# A fitted model's guesses for real and hypothetical materials

compound  space group  theory  stiffness coefficient c11 [GPa]
Ca6AgP  I4/mmm  ML-r2SCAN meta-GGA  48
Al11Zn8FeAg3  Imm2  ML-r2SCAN meta-GGA  153
DyZrSc4Cu8Ge8  R-3m  ML-r2SCAN meta-GGA  218
Ag12Sb2Au5O5  P63/mcm  ML-r2SCAN meta-GGA  142
Ag5Al  P-62m  ML-r2SCAN meta-GGA  156
Mn3TcGe2B9Os3  Cm  ML-r2SCAN meta-GGA  416
CoRhZnSn  F-43m  ML-r2SCAN meta-GGA  198
Ba4AuTeS2  P2/m  ML-r2SCAN meta-GGA  57
C6H6HgN8O4  P2/m  ML-r2SCAN+rVV10  37
C28H18Eu2N4O16S2  P-1  ML-r2SCAN+rVV10  43
AsOF  I-42m  ML-r2SCAN+rVV10  35
Mg2PdGa8  P4/mmm  ML-r2SCAN meta-GGA  97
Sn4MnAg2  C2/m  ML-r2SCAN meta-GGA  92
(H3O)C2O2Cl3·5H2O  P-1  ML-r2SCAN+rVV10  25
NbPtAs  Pnma  ML-r2SCAN meta-GGA  245
VRh2Pt  C2/m  ML-r2SCAN meta-GGA  451
MnCr2N3  P212121  ML-r2SCAN meta-GGA  357
Ba6Si6TeIr3Pd4  Fmmm  ML-r2SCAN+rVV10  119
ScTi2B6  P6/mmm  ML-r2SCAN meta-GGA  599
ErFePt5  Pnnn  ML-r2SCAN meta-GGA  292
Cu4Ir5Ru5W2  P-43m  ML-r2SCAN meta-GGA  437
CaLaMgScIn2  Pca21  ML-r2SCAN meta-GGA  87
Tb2MgZn2Si2Ge  P3m1  ML-r2SCAN meta-GGA  168
CePdPtGe2  P4/nmm  ML-r2SCAN meta-GGA  189
Lu3Ag4Ge4  Immm  ML-r2SCAN meta-GGA  163
RhCrIn  Pnma  ML-r2SCAN meta-GGA  192
FeNi4Zn2Ge  P4/mmm  ML-r2SCAN meta-GGA  285
Zr2TlAgO8  Pca21  ML-r2SCAN meta-GGA  259
Y6Cr2Si7O26  Cmcm  ML-r2SCAN+U  272
MnPd3Sn  C2  ML-r2SCAN meta-GGA  210
Sc3CrB7  Cmcm  ML-r2SCAN meta-GGA  440
YC2Pt2In3  P6/mmm  ML-r2SCAN meta-GGA  224